rubidium aluminum molybdate (RbAlMo₂O₈) (space group Pbcn), (121) surface; ML-DFT (r2SCAN); ionization potential 7.57 eV
(101)-oriented Zn₃In₂Te₆ surface (space group C2); ML-r2SCAN+rVV10; ionization potential 5.41 eV
ZnWO4 (space group I-4), (100) surface; ML-DFT (r2SCAN); ionization potential 8.50 eV
(001)-oriented CaLaO₂I surface (space group P2₁/m); ML-r2SCAN+rVV10; ionization potential 6.67 eV
sodium bismuth sulfide (NaBiS₂) (space group R-3m), (0001) surface; ML-DFT (r2SCAN); ionization potential 3.56 eV
(010)-oriented SrCaMgSeO₆ surface (space group Pc); ML-DFT (r2SCAN); ionization potential 6.29 eV
(201)-oriented AgFeF₄ surface (space group Pmmn); ML-DFT (r2SCAN); ionization potential 6.44 eV
(110)-oriented Rb₂InAsTe surface (space group Pbcm); ML-r2SCAN+rVV10; ionization potential 2.88 eV